# ML estimates for materials that may not exist (not simulated directly)

Crystal; Symmetry; Case; Functional; Remark; Result
a-P2O5–ZrO2 (37 mol% P2O5, 63 mol% ZrO2); -; -; ML-r2SCAN with HSE06's shift; "a learned potential made the glass; this method failed a lab check"; estimated Tauc gap 5.7 eV
Bi2Mo2O9; Pbcn; Bi–Mo antisite pair, charge: 0; ML-r2SCAN meta-GGA; -; energy to exchange two nearby atoms 2.9 eV
1L-PtSe2 on a Ti (0001) electrode; -; -; ML-r2SCAN+rVV10; -; unrelaxed work of separation 3.9 J/m²
amorphous Si53Ge31Ni16 oxide; -; -; ML-r2SCAN+rVV10; a learned potential made the glass; Young's modulus 59 GPa
LaSc2N3; R3; (01-12) face, from the bulk band edges; ML-HSE06 hybrid DFT; -; ionization potential 3.1 eV
Si3SO8; I4122; -; ML-r2SCAN, quasi-harmonic to first order; -; mean linear thermal expansion at 300 K by r2SCAN 7 10⁻⁶/K
Y2Mg6In8As9P5; C2/m; -; ML-r2SCAN+rVV10; -; formation energy -0.6 eV per atom
BL FeC2N2Te2; -; -; ML-r2SCAN+rVV10; this method failed a lab check; work of separation 0.25 J/m²
Y7Au2S2; Imm2; (010) face; ML-r2SCAN+D4; -; work function 3.2 eV
Sm3O3(PO4); P21/c; -; ML-r2SCANh; -; static dielectric constant 13
AlGaSe3; R3m; -; ML-vdW-DF-cx; -; formation energy -0.7 eV per atom
a-B0.52Al0.48O0.78N0.48; -; -; ML-r2SCAN+rVV10; a learned potential made the glass; Young's modulus 129 GPa
1L-PtTe2 on an Au (100) electrode; -; -; ML-r2SCAN+rVV10 with HSE06 band edges; this method failed a lab check; electron barrier 0.8 eV
Mn2FeRh4Sn; Pmmn; (010) face; ML-r2SCAN meta-GGA; -; work function 4.5 eV
Pm-3m Ca3SnO (100)/P-4m2 HgCdTe2 (001) [zincblende (100)]; -; -; ML-r2SCAN+rVV10; this method failed a lab check; work of separation 1.2 J/m²
O-terminated diamond (100)/ZrGe interface; -; -; ML-r2SCAN with HSE06 band edges; this method failed a lab check; electron barrier 3.3 eV